compound, functional, remark, Schottky barrier Φ_n [eV]
MoSi2(110) contact to HfS2 monolayer, ML-r²SCAN+rVV10 with HSE06 band edges, this method failed a lab check, 0.27
Cr(110) contact to PtTe2 monolayer, ML-r²SCAN+rVV10 with HSE06 band edges, this method failed a lab check, 1.03